Approximate values from a learned model for possibly hypothetical materials (not calculations):

With ML-r2SCAN with HSE06 band edges, we obtain for a Zr substitutional on La (ZrLa) in LaScO3 (Pnma) (remark: further charges may be stable) a donor level (+/0) above E_v of 5.0 eV. With ML-r2SCAN with HSE06 band edges, we obtain for interstitial Si (Si(i)) in y-Y2Si2O7 (remark: further charges may be stable) a donor level (+/0) above E_v of 4.5 eV. Calculations on Zn on Te's site in HgZnTe2 (C2221) with ML-r2SCAN+rVV10 with HSE06 band edges (remark: further charges may be stable) yield a donor level (+/0) above E_v of 0.5 eV. With ML-r2SCAN with HSE06 band edges, we obtain for an Al substitutional on Zn (AlZn) in Bi2ZnZrO6 (R3) (remark: further charges may be stable) a donor level (+/0) above E_v of 3.3 eV. Calculations on a vacant Hf site (VHf) in ZnHf2O5 (Cmcm) with ML-hybrid DFT (HSE06) (remark: further charges may be stable) yield a donor level (+/0) above E_v of 1.0 eV. Calculations on antisite Sb on the Sc sublattice (SbSc) in Sc3SbSe6 (Cmc21) with ML-DD-RSH-CAM (remark: further charges may be stable) yield a donor level (+/0) above E_v of 0.2 eV. With ML-hybrid DFT (HSE06), we obtain for a vacant O site (VO) in NiCoO2 (R-3m) (remark: further charges may be stable) a donor level (+/0) above E_v of 1.2 eV. Calculations on antisite Se on the Bi sublattice (SeBi) in Bi2Se3 (C2/m) with ML-r2SCAN+rVV10 with HSE06 band edges (remark: further charges may be stable) yield a donor level (+/0) above E_v of 0.6 eV. Calculations on a vacant O site (VO) in Rb4YBi(IO3)10 (C2) with ML-DD-RSH-CAM (remark: further charges may be stable) yield a donor level (+/0) above E_v of 3.1 eV. With ML-hybrid DFT (HSE06), we obtain for the Fe interstitial (Fe(i)) in Mg2InSbN4 (Pmn21) (remark: further charges may be stable) a donor level (+/0) above E_v of 2.3 eV. Calculations on an Ir substitutional on O (IrO) in pyrochlore In2Si2O7 with ML-hybrid DFT (HSE06) (remark: further charges may be stable) yield a donor level (+/0) above E_v of 2.6 eV. With ML-hybrid DFT (HSE06), we obtain for a Cl substitutional on O (Cl(O)) in Ni2V2O7 (P21/c) (remark: further charges may be stable) a donor level (+/0) above E_v of 2.1 eV. With ML-r2SCAN with HSE06 band edges, we obtain for interstitial Zr (Zr(i)) in ZrO2 (Pbca) (remark: further charges may be stable) a donor level (+/0) above E_v of 4.1 eV. Calculations on a Si substitutional on Ga (SiGa) in Sc3Ga5O12 (Ia-3d) with ML-r2SCAN with HSE06 band edges (remark: further charges may be stable) yield a donor level (+/0) above E_v of 5.1 eV. With ML-DD-RSH-CAM, we obtain for F on O's site in Rb3ClO5 (Cmcm) (remark: further charges may be stable) a donor level (+/0) above E_v of 3.4 eV. With ML-DD-RSH-CAM, we obtain for antisite Ba on the Na sublattice (BaNa) in NaBaPO4 (P3m1) (remark: further charges may be stable) a donor level (+/0) above E_v of 8.0 eV. With ML-r2SCAN+rVV10 with HSE06 band edges, we obtain for V on Be's site in Be25Te2Se3S20 (R3m) (remark: further charges may be stable) a donor level (+/0) above E_v of 0.7 eV. With ML-r2SCAN+rVV10 with HSE06 band edges, we obtain for Al on Mg's site in MgIn2SnAs4 (I-42m) (remark: further charges may be stable) a donor level (+/0) above E_v of 0.9 eV. Calculations on a vacant Cl site (VCl) in CsUH2I4Cl4 (P2/m) with ML-hybrid DFT (HSE06) (remark: further charges may be stable) yield a donor level (+/0) above E_v of 1.1 eV. Calculations on interstitial O (O(i)) in perovskite LaRhO3 with ML-hybrid DFT (HSE06) (remark: further charges may be stable) yield a donor level (+/0) above E_v of 0.2 eV. With ML-r2SCAN with HSE06 band edges, we obtain for a F substitutional on O (FO) in Sr2YTaO6 (P21/c) (remark: further charges may be stable) a donor level (+/0) above E_v of 5.1 eV. Calculations on Si on Al's site in GaAl4P5 (Imm2) with ML-DD-RSH-CAM (remark: further charges may be stable) yield a donor level (+/0) above E_v of 2.4 eV. With ML-hybrid DFT (HSE06), we obtain for interstitial H in TaI2Cl2 (Immm) (remark: further charges may be stable) a donor level (+/0) above E_v of 1.2 eV. Calculations on H vacancy in LiMg4Os2H13 (P63/mmc) with ML-hybrid DFT (HSE06) (remark: further charges may be stable) yield a donor level (+/0) above E_v of 3.2 eV.